Approximate values from a learned model for real and hypothetical materials

ML-r²SCAN+rVV10 run on tetragonal Cs4Rb2Al3As4Au3(210) slab in I4/mcm, No. 140 finished: VBM depth below vacuum = 2.59 eV
ML-r²SCAN+rVV10 run on rhombohedral ZnAs2Se4(0001) slab in R-3m, No. 166 finished: VBM depth below vacuum = 5.42 eV
ML-DFT-r2SCAN run on Ti8O13 in R-3, (21-31) surface finished: VBM depth below vacuum = 3.68 eV
ML-r²SCAN+U+rVV10 run on orthorhombic MnGeBO5(110) slab in Pnnm, No. 58 finished: VBM depth below vacuum = 7.70 eV
ML-DFT-r2SCAN run on trigonal CaMn2As2(10-11) slab in P-3m1, No. 164 finished: VBM depth below vacuum = 3.78 eV
ML-r²SCAN+rVV10 run on tetragonal Nb4Co5Bi5(001) slab in I-4, No. 82 finished: VBM depth below vacuum = 4.12 eV
ML-DFT-r2SCAN run on monoclinic CsNa2Lu7O12(100) slab in C2/m, No. 12 finished: VBM depth below vacuum = 3.12 eV
ML-r²SCAN+rVV10 run on YHf2O5Cl in P21/c, (100) surface finished: VBM depth below vacuum = 7.90 eV
ML-DFT-r2SCAN run on tetragonal P2O5 (phosphorus pentoxide) in P4/n, No. 85, (001) surface plane finished: VBM depth below vacuum = 9.63 eV
ML-r²SCAN+rVV10 run on CsRb2TlAt4 in R-3m, (11-26) surface finished: VBM depth below vacuum = 5.03 eV
ML-r²SCAN+rVV10 run on orthorhombic Ag2ZrTeSe2(100) slab in Cmc2_1, No. 36 finished: VBM depth below vacuum = 5.55 eV
ML-r²SCAN+rVV10 run on monoclinic HfSnTe3(111) slab in P2_1/c, No. 14 finished: VBM depth below vacuum = 4.88 eV